Values estimated by a neural network for real and hypothetical materials (not calculations)

ML-r2SCAN, quasi-harmonic to first order run on Ti₃Ni₂ in R-3m finished: average linear CTE at room temperature (r2SCAN) = 10.0 ×10⁻⁶ K⁻¹